Machine-learning estimates, not calculations

ML-predicted DFT-r2SCAN predicts that Cr hopping between interstitial positions in Al₂O₃ (space group R-3c) (corundum, charge state +2) has a migration barrier of 3.79 eV.

surrogate DFT-HSE06 predicts that Hf hopping between interstitial positions in ZnSe (space group F-43m) (zinc-blende, charge state +1) has a migration barrier of 1.53 eV.

ML-estimated DFT-r2SCAN gives Pt hopping between interstitial positions in GaP (space group F-43m) (zinc-blende, charge state +1) a migration barrier of 0.52 eV.

estimated DFT-HSE06 predicts that vacancy-assisted diffusion of substitutional Ag on Zr sites in ZrO₂ (space group P4₂/nmc) (tetragonal, charge state -6) has a migration barrier of 2.74 eV.

ML-DFT-r2SCAN gives vanadium hopping between interstitial positions in WSe₂ (space group P6₃/mmc) (bulk 2H, charge state +1) a migration barrier of 1.14 eV.

ML-DFT-r2SCAN predicts that vacancy-assisted diffusion of substitutional Si on Te sites in CdTe (space group F-43m) (zinc-blende, charge state +2) has a migration barrier of 1.08 eV.

surrogate DFT-r2SCAN gives Zr hopping between interstitial positions in SiO₂ (space group P3₂21) (α-quartz, charge state +4) a migration barrier of 1.03 eV.

surrogate DFT-r2SCAN gives Cr hopping between interstitial positions in LaAlO₃ (space group R-3c) (rhombohedral, charge state 0) a migration barrier of 1.61 eV.